Approximate values: calculated results with some random noise added.

Going by approximate HSE06, the metastable (1−/2−) double acceptor level below the conduction band for the H-H pair (H_i–H_i) in 4H-SiC (P63mc, hexagonal) should be 1.86 eV.
When interstitial H in diamond cubic Si (Fd-3m) is treated with approximate HSE06, the metastable (0/1−) acceptor level below the conduction band is 0.99 eV.
Next is the vacancy-S pair (V_As–S_As) in GaAs (remark: S_As–v_As can rearrange into a lower defect), where approximate HSE06 puts the metastable (2+/1+) double donor level below the conduction band at about 0.41 eV.
The approximate HSE06 prediction for the metastable (1+/0) donor level below the conduction band of the vacancy-Al pair (V_Zn–Al_Ga) in ZnGaInO4 (P2/m, monoclinic, an ordered alloy) (remark: the host may rearrange around Al_Ga–v_Zn(+1); a lower state of Al_Ga–v_Zn(+1) may be missing; the host may rearrange around Al_Ga–v_Zn(0); Al_Ga–v_Zn can rearrange into a lower defect) is 1.70 eV.
In approximate HSE06, the metastable (2+/1+) double donor level below the conduction band associated with the H-H pair (H_i–H_i) in HfO2 (Pca21, orthorhombic) is 1.1 eV.
We report the approximate HSE06 metastable (6+/5+) transition level below the conduction band for the W-S pair (W_Hf–S_O) in baddeleyite-type HfO2 (remark: S_O–W_Hf(+6) may not be converged; the host may rearrange around S_O–W_Hf(+6); a level of S_O–W_Hf may be missing) as about 3.4 eV.
